Estimates for ideal, clean interfaces

cubic HfRu(100)/cubic TbHg(100) interface; surrogate r2SCAN+rVV10; work of interfacial separation 3.66 J/m^2
monoclinic Cu<sub>6</sub>Sn<sub>5</sub>(110)/hexagonal MoS<sub>2</sub>(0001) interface; surrogate r2SCAN+rVV10 (remark: this method failed a lab check: work of separation); work of interfacial separation 0.6 J/m^2